Surrogate-model predictions

Within surrogate r2SCAN+rVV10, Fm-3m Al(110) on P21/m HfSe3(001) (remark: this method failed a lab check: work of separation) is found to have a work of separation of 0.81 J/m².